{"formula": "tetragonal S8 Sc3 Y4", "sg": "I4/mmm", "case": "Y_Sc + Sc_Y antisite pair, charge: 0", "xc": "ML-DFT (r2SCAN)", "energy to exchange two nearby atoms [eV]": -0.15}
{"formula": "triclinic Co4 H7 N7 O4", "sg": "P-1", "xc": "ML-hybrid DFT (HSE06)", "estimated band gap [eV]": 2.25}
{"formula": "crystalline RhAlN2 on amorphous HfO2 with 4.5 O/nm² between them", "xc": "ML-DFT (r2SCAN)", "remark": "a learned potential made the glass; this method failed a lab check", "effective work function [eV]": 4.78}
{"formula": "triclinic As16 Sb16 Sn15 Ti1 Zn16", "sg": "P1", "xc": "ML-r2SCAN+rVV10", "shear modulus [GPa]": 29.6}
{"formula": "melt-quenched amorphous 46.1Ta2O5–27.8Y2O3–26.1HfO2 (mol%)", "xc": "ML-DFT (r2SCAN)", "remark": "a learned potential made the glass", "static dielectric constant": 19.2}
{"formula": "Pd(110) contact to single-layer SnO", "xc": "ML-r2SCAN+rVV10", "unrelaxed work of separation [J/m²]": 2.58}
{"formula": "monoclinic Ba1 O9 Se3", "sg": "C2", "xc": "ML-GW (G₀W₀@r2SCAN)", "estimated band gap [eV]": 6.00}
{"formula": "monoclinic K6 Mg6 O18 Po1 Zr2", "sg": "C2/m", "case": "at T = 300 K", "xc": "ML-DFT (r2SCAN)", "isotopically pure lattice thermal conductivity [W/(m K)]": 4.0}